Learned estimates of DFT results for materials that may not exist (not first-principles results):

We ran ML-r2SCAN on Fr2KYI6 in Fm-3m (remark: without LO-TO splitting) and found that its top zone-centre optical mode is 180 cm-1.
When melt-quenched amorphous GeSiS (atomic ratio Ge:Si:S = 7:27:66) is calculated with ML-r2SCAN+rVV10 (remark: a learned potential made the glass), the modulus of elasticity is 11.9 GPa.
We ran ML-r2SCAN+rVV10 on NaBeGa$_3$(NO$_2$)F$_{13}$ in R3m, #160 and found that its shear modulus μ is 26.6 GPa.
We ran ML-DD-RSH-CAM on aluminum at the magnesium position (Al$_{\mathrm{Mg}}$) in Ag$_2$MgSiS$_4$ in Pmn2$_1$, #31 (remark: further charges may be stable) and found that its ε(0/+) − E$_v$ is 3.15 eV.
We ran ML-HSE06 on Co$_3$SnSi in P-6m2, #187 and found that its predicted band-gap energy is 0.00 eV.
When C2/m BiSe$_2$(10-1)/R-3m Sr$_3$V$_2$O$_8$(01-15), coincidence cell 2 is calculated with ML-r2SCAN+rVV10 with HSE06 band edges, the VBM of BiSe$_2$ relative to Sr$_3$V$_2$O$_8$ is 2.75 eV.
We ran ML-r2SCAN on the (100) surface of Ir$_3$Ru$_2$Pt$_{24}$Rh$_3$ in I4mm, #107 and found that its WF is 5.42 eV.
We ran ML-r2SCAN on CdNb on amorphous Al2O3 with 2 O/nm² between them (remark: a learned potential made the glass) and found that its unrelaxed work of separation is 1.57 J/m².
We ran ML-r2SCAN on a single scandium impurity atom in Mn in Pm-3n, #223 and found that its solution enthalpy referenced to the pure solute element is 0.25 eV.
When a-WMg (atomic ratio W:Mg = 67:33) is calculated with ML-r2SCAN (remark: a learned potential made the glass), the ρ is 12.31 g/cm^3.
We ran ML-r2SCAN on a dilute Ti solute in W in Pm-3n and found that its solution enthalpy referenced to the pure solute element is -0.39 eV.
When the (111) surface of LiHoO2 in P21/c is calculated with ML-r2SCAN (remark: 4f levels left out), the VBM depth below vacuum is 5.09 eV.